Approximate values from a learned model:

With ML-r2SCAN, we obtain for crystalline Ti3Pt deposited on ZrO2, interfacial oxygen 7 nm⁻² (remark: a learned potential made the glass; this method failed a lab check) an effective work function (EWF) of 3.72 eV.
With ML-r2SCAN, we obtain for crystalline Ir3HfC4 deposited on ZrO2 (remark: a learned potential made the glass; this method failed a lab check) an effective work function (EWF) of 4.28 eV.
Calculations on Ta3Zn on amorphous HfO2 with ML-r2SCAN (remark: a learned potential made the glass; this method failed a lab check) yield an effective work function (EWF) of 3.77 eV.
With ML-r2SCAN, we obtain for Pd3Sc deposited on Al2O3 (remark: a learned potential made the glass; this method failed a lab check) an effective work function (EWF) of 4.43 eV.
With ML-r2SCAN, we obtain for IrFe deposited on ZrO2 (remark: a learned potential made the glass; this method failed a lab check) an effective work function (EWF) of 4.61 eV.
Calculations on Hf3Bi deposited on Al2O3, interfacial oxygen 4.5 nm⁻² with ML-r2SCAN (remark: a learned potential made the glass; this method failed a lab check) yield an effective work function (EWF) of 3.70 eV.
Calculations on Lu deposited on HfO2, interfacial oxygen 4.5 nm⁻² with ML-r2SCAN (remark: a learned potential made the glass; this method failed a lab check) yield an effective work function (EWF) of 3.36 eV.
Calculations on PbSi3 deposited on ZrO2 with ML-r2SCAN (remark: a learned potential made the glass; this method failed a lab check) yield an effective work function (EWF) of 4.08 eV.